Estimates, from a fitted model

# ML-estimated in-plane lattice constant [Å]; ML-estimated Debye temperature Θ_D [kelvin]; ML-estimated thermal conductivity [W/(m K)]
barium yttrium zinc oxide Ba₅Y₈Zn₄O₂₁ (I4/m, No. 87) 8.8 414 2.1
manganese copper platinum nitride Mn₃Cu₀.₂Pt₀.₈N₀.₉₂ (Pm3̄m, No. 221) 3.95 368 8
P-31c KAg(CaN)2 5.36 305 2.5
R-3 LiMnCl3 5.80 244 1.4
Fd-3m Li2HgC4N4 11.1 146 2.5
SrCu₃(SiO₃)₄ (R32, No. 155) 9.7 514 3.5
europium barium oxide Eu₀.₈₈Ba₀.₁₂O (Fm3̄m, No. 225) 5.92 332 1.8
copper niobium sulfide Cu₀.₅Nb₀.₅S₂ (R3m, No. 160) 5.69 302 2.4
lanthanum gallium iron oxide La₃GaFeO₇ (P6₃, No. 173) 8.9 377 2.0
NbO₄V (P4₂/mnm, No. 136) 4.71 564 3.9
Tb₂FeAl₄Pd₂ intermetallic (I4/mmm, No. 139) 6.8 322 13
I4/mmm Ga4Ge2MnTa2 6.20 315 10
NaSn₀.₆Ge₀.₄N (P6₃mc, No. 186) 3.63 381 4.1
zinc magnesium selenide Zn₀.₉Mg₀.₁Se (F4̄3m, No. 216) 6.14 270 5.3
Im-3m Mo3Sb6.03Te0.97 9.9 277 3.8
I41/amd BH10OAl3 7.6 510 4.0
manganese copper silver arsenide Mn₀.₉₃Cu₀.₈₆₄Ag₀.₂₁₆As₀.₉₉ (P4/nmm, No. 129) 3.87 256 2.5
platinum oxide PtO₃ (Im3̄, No. 204) 5.85 351 15
Si₈S₅ (I4̄3m, No. 217) 7.7 384 10
P42mc EuGe2As2 5.62 250 2.5
Co₃GeSbSeS (R3̄m, No. 166) 5.52 313 1.8
Re₇Y₃ intermetallic (P6₃/mmc, No. 194) 5.72 248 12
I4/mcm Nb4Ni0.05Fe0.15GeSb2 10.4 320 5.9
Tb₀.₈Y₀.₂Co₁₀Mo₂ intermetallic (I4/mmm, No. 139) 7.3 415 11
nickel tantalum oxide Ni₃Ta₂O₂ (R3̄m, No. 166) 7.2 340 6.6
zirconium gallium germanide Zr₅Ga₃Ge (P6₃/mcm, No. 193) 8.3 360 10
calcium cerium ruthenium oxide Ca₃CeRu₂O₉ (P6₃/mmc, No. 194) 6.7 436 2.7
copper titanium cobalt sulfide CuTi₁.₉Co₀.₁S₄ (Fd3̄m, No. 227) 10.8 360 1.8
InAs₀.₈₄P₀.₁₆ (F4̄3m, No. 216) 6.01 249 10
europium iron germanide EuFe₂Ge₂ (I4/mmm, No. 139) 4.04 292 6.7
iron rhodium germanide FeRhGe (F4̄3m, No. 216) 5.50 316 6.7
I4/mcm SiB2Rh5 6.07 376 14